Machine-learning estimates, not calculations

P63/mmc Tl(10-10) on P63/mmc Dy(10-10); ML-predicted r²SCAN+rVV10; work of separation 2.17 J/m²
orthorhombic FeP<sub>2</sub>(010) on top of cubic Mg<sub>2</sub>Sn(111); ML-predicted r²SCAN+rVV10; work of separation 1.1 J/m²
orthorhombic MoGe<sub>2</sub>(001) on top of cubic Fe(110); ML-predicted r²SCAN+rVV10; work of separation 3.9 J/m²
cubic LaPd<sub>3</sub>(110) on top of monoclinic Ga<sub>2</sub>O<sub>3</sub>(100); ML-predicted r²SCAN+rVV10 (remark: this method failed a lab check: work of separation); work of separation 1.5 J/m²
tetragonal Mo<sub>2</sub>B(001) on top of cubic GaAs(100); ML-predicted r²SCAN+rVV10 (remark: this method failed a lab check: work of separation); work of separation 3.6 J/m²
rhombohedral Bi<sub>2</sub>Te<sub>3</sub>(0001) on top of hexagonal LaSeF(0001); ML-predicted r²SCAN+rVV10; work of separation 0.31 J/m²
cubic InSb(100) on top of chalcopyrite AgGaTe<sub>2</sub>(101); ML-predicted r²SCAN+rVV10; work of separation 0.61 J/m²
cubic NiMnSb(110) on top of cubic MgTe<sub>2</sub>(110); ML-predicted r²SCAN+rVV10 (remark: this method failed a lab check: work of separation); work of separation 1.55 J/m²
tetragonal BaMoO<sub>4</sub>(101) on top of orthorhombic SrZnO<sub>2</sub>(001); ML-predicted r²SCAN+rVV10; work of separation 0.84 J/m²
cubic Fe(110) on top of tetragonal TiAl<sub>3</sub>(001); ML-predicted r²SCAN+rVV10; work of separation 4.43 J/m²
orthorhombic Ag<sub>3</sub>Sn(001) on top of hexagonal Dy(0001); ML-predicted r²SCAN+rVV10; work of separation 2.43 J/m²
I4/mmm Ba2ZnN2(001) on R-3m Ba2PCl(10-14); ML-predicted r²SCAN+rVV10; work of separation 0.62 J/m²
I41/amd Mo2N(001) on Pm-3m YPd3(111); ML-predicted r²SCAN+rVV10; work of separation 2.89 J/m²
rhombohedral B<sub>13</sub>C<sub>2</sub>(0001) on top of tetragonal Sr<sub>2</sub>Nb<sub>5</sub>O<sub>9</sub>(001); ML-predicted r²SCAN+rVV10; work of separation 1.55 J/m²
orthorhombic SrSn(010) on top of NiAs-type RhTe(10-10); ML-predicted r²SCAN+rVV10; work of separation 1 J/m²
cubic HfN(100) on top of α-Tl(10-10); ML-predicted r²SCAN+rVV10; work of separation 1.15 J/m²